Compound & Symmetry & System & Functional & Remark & Result \\
\hline
amorphous Y0.6Ca0.4O1.3 on 4H-SiC & - & - & ML-r2SCAN with hybrid band edges & a learned potential made the glass; this method failed a lab check & CBO (barrier for electrons) -0.31 eV \\
orthorhombic Cr2 Hf1 N3 & Cmmm & (001)-oriented surface & ML-r²SCAN & - & surface energy γ 1.67 J/m^2 \\
monoclinic P1 Se3 Te2 Y6 & C2/m & - & ML-r2SCAN+rVV10 & - & predicted energy band gap 0.00 eV \\
In₀.₃₁₂₅Ga₀.₆₈₇₅As₀.₄₃₇₅P₀.₅₆₂₅/GaP₀.₆₂₅Sb₀.₃₇₅, coherently strained to (001)-oriented GaAs & - & - & ML-HSE06 + SOC & this method failed a lab check & conduction band lineup (GaP₀.₆₂₅Sb₀.₃₇₅ measured from In₀.₃₁₂₅Ga₀.₆₈₇₅As₀.₄₃₇₅P₀.₅₆₂₅) 0.32 eV \\
In₀.₄₃₇₅Ga₀.₅₆₂₅As₀.₂₅P₀.₇₅/In₀.₇₅Al₀.₂₅As₀.₅P₀.₅, coherently strained to (001)-oriented Zn₀.₆₂₅Mg₀.₃₇₅Se & - & - & ML-HSE06 + SOC & this method failed a lab check & conduction band lineup (In₀.₇₅Al₀.₂₅As₀.₅P₀.₅ measured from In₀.₄₃₇₅Ga₀.₅₆₂₅As₀.₂₅P₀.₇₅) -0.04 eV \\
Hf7ScTi24C16 & Im-3 & - & ML-r²SCAN & - & intrinsic resistivity at 300 K 84 micro-ohm cm \\
Nb & Im-3m & dilute Sb solute & ML-r²SCAN & - & enthalpy of solution from the pure element -1.06 eV \\
monoclinic Br8 Cl4 Er3 Li3 & P2/c & - & ML-HSE & 4f levels left out & predicted energy band gap 5.33 eV \\
Ti on Ga2AsSb(110) & - & - & ML-r²SCAN & - & specific interfacial energy -0.78 J/m^2 \\
monolayer PdSe₂ in contact with Ni(100) & - & - & ML-r2SCAN+rVV10 & - & ideal work of separation (unrelaxed) 3.41 J/m^2 \\
tetragonal As2 Be1 Sn1 & I4̄2d & Asᵢ defect, under the most favorable growth conditions for the defect & ML-r2SCAN with HSE06 band edges & further charges may be stable & defect formation energy E^f for a mid-gap Fermi level 3.34 eV \\
Sb & R-3m & dilute Mo solute & ML-r2SCAN+rVV10 & - & enthalpy of solution from the pure element 2.26 eV \\
triclinic Bi4 Br3 Cl1 Se4 & P1̄ & (001)-oriented surface & ML-r2SCAN+rVV10 & - & IP 6.69 eV \\
cubic NiS (nickel(II) sulfide) & Fm3̄m & - & ML-r2SCAN+U, with HSE06's ε∞ & - & total (electronic + ionic) dielectric constant 16.2 \\
triclinic Cu2 Ga1 In1 S8 Th1 Zr1 & P1̄ & - & ML-r2SCAN+rVV10 & - & predicted energy band gap 0.93 eV \\
Sr₀.₈₇B₀.₁₃O₀.₄₇₈N₀.₃₉₁ glass & - & - & ML-r²SCAN & a learned potential made the glass & ε(0) 15.0 \\